Surrogate-model predictions

According to surrogate DFT-HSE06, In on Hf's site next to Nb on Hf's site in monoclinic HfO2 (space group P21/c) has a binding energy of the complex (In_Hf^0 + Nb_Hf^1+ -> (In_Hf–Nb_Hf)^1+, positive = bound) of 0.12 eV.